Estimates, from a fitted model

ML-estimated low-frequency dielectric constant
ZrTaAlO6 is 24
MgZrTa2S8 is 36
triclinic H5V3O10 (P-1) is 13
BaCe2Tl6W4O19 is 25
Bi0.82Lu0.18AlO3 is 41
MgInSiO4(OH) (P21/c) is 9
C2O2NCl is 3.1
Si0.02Sn0.98S is 29